Formula & Symmetry & Functional & Polaron binding energy for holes [meV] \\
\hline
RbCuNpSe3 & Cmcm & ML-r²SCAN & 44 \\